orthorhombic Gd2BiSbO7 (space group Imma)
functional: ML-r²SCAN
remark: without LO-TO splitting
highest-frequency Γ mode without LO–TO splitting: 723 cm^-1

tetragonal Ti2Ni2AlSb (space group I-42d)
functional: ML-r²SCAN
remark: without LO-TO splitting
highest-frequency Γ mode without LO–TO splitting: 354 cm^-1

orthorhombic LiSrAs (space group Pnma)
functional: ML-r²SCAN
remark: without LO-TO splitting
highest-frequency Γ mode without LO–TO splitting: 357 cm^-1

monoclinic SrFeO2Cl (space group C2/m)
functional: ML-r2SCAN+U
remark: without LO-TO splitting
highest-frequency Γ mode without LO–TO splitting: 667 cm^-1

tetragonal barium zinc fluoride (space group I4/mcm)
functional: ML-r²SCAN
remark: without LO-TO splitting
highest-frequency Γ mode without LO–TO splitting: 482 cm^-1

trigonal Sn7H3N2KO6 (space group P3121)
functional: ML-r2SCAN+rVV10
remark: without LO-TO splitting
highest-frequency Γ mode without LO–TO splitting: 2913 cm^-1

Ca3Sn2O7 (space group Cmc21)
functional: ML-r²SCAN
remark: without LO-TO splitting
highest-frequency Γ mode without LO–TO splitting: 719 cm^-1

monoclinic Lu7InTa8O32 (space group C2)
functional: ML-r²SCAN
remark: without LO-TO splitting
highest-frequency Γ mode without LO–TO splitting: 840 cm^-1

monoclinic Mg6AlGa3P3N13 (space group C2/c)
functional: ML-r²SCAN
remark: without LO-TO splitting
highest-frequency Γ mode without LO–TO splitting: 989 cm^-1

tetragonal CuAgSn2Cl (space group I-4)
functional: ML-r²SCAN
remark: without LO-TO splitting
highest-frequency Γ mode without LO–TO splitting: 212 cm^-1

SrHgIrBi6 (space group P312)
functional: ML-r²SCAN
remark: without LO-TO splitting
highest-frequency Γ mode without LO–TO splitting: 157 cm^-1

hexagonal Cr2RhN (space group P-6m2)
functional: ML-r²SCAN
remark: without LO-TO splitting
highest-frequency Γ mode without LO–TO splitting: 574 cm^-1

monoclinic LaY3Se6 (space group P21/m)
functional: ML-r²SCAN
remark: without LO-TO splitting
highest-frequency Γ mode without LO–TO splitting: 232 cm^-1

hexagonal Ta2NbAlB8 (space group P6/mmm)
functional: ML-r²SCAN
remark: without LO-TO splitting
highest-frequency Γ mode without LO–TO splitting: 864 cm^-1

trigonal FeCeSbO6 (space group P312)
functional: ML-r2SCAN+U
remark: without LO-TO splitting
highest-frequency Γ mode without LO–TO splitting: 683 cm^-1

tetragonal Cu2BeTiS4 (space group I-42m)
functional: ML-r²SCAN
remark: without LO-TO splitting
highest-frequency Γ mode without LO–TO splitting: 520 cm^-1